Estimated by a model fitted to DFT

compound & system & functional & long-range migration barrier [eV] \\
\hline
garnet Y3Al5O12 & N_int in the +1 charge state & estimated HSE06 & 1.53 \\